Output of a DFT surrogate for known or invented materials

We ran ML-r2SCAN on KVAsHO6 in P21/c and found that its mh* is 17.7 m0.
When Pd and La on each other's sites in La2PdSn4 in Amm2 (charge: 0) is calculated with ML-r2SCAN, the antisite pair formation energy (nearby sites) is 2.80 eV.